Approximate values from a learned model (not simulated directly):

Crystal  Theory  Remark  Result
In<sub>0.4375</sub>Ga<sub>0.5625</sub>As<sub>0.5625</sub>P<sub>0.4375</sub>/In<sub>0.3125</sub>Al<sub>0.375</sub>Ga<sub>0.3125</sub>As heterojunction, coherently strained to (001)-oriented InP  ML-HSE06 + spin-orbit coupling  this method failed a lab check  valence band offset of In<sub>0.4375</sub>Ga<sub>0.5625</sub>As<sub>0.5625</sub>P<sub>0.4375</sub> with respect to In<sub>0.3125</sub>Al<sub>0.375</sub>Ga<sub>0.3125</sub>As 0.06 eV
Si(100) [Fd-3m]/PbTe(100) [Fm-3m] junction  ML-r2SCAN+rVV10  this method failed a lab check  work per unit area to separate the interface into two free surfaces 1.05 J m⁻²